# Properties predicted by machine learning for real and hypothetical materials (not simulated directly)

YBON glass (46 at.% Y, 2.9 at.% B, 6.6 at.% O and 44.5 at.% N) by ML-r2SCAN with HSE06's shift (remark: a learned potential made the glass; this method failed a lab check) → predicted optical band gap Eg from the Tauc plot 2.67 eV
a-Ge11Te5Se84 by ML-r2SCAN with HSE06's shift (remark: a learned potential made the glass; this method failed a lab check) → predicted optical band gap Eg from the Tauc plot 1.48 eV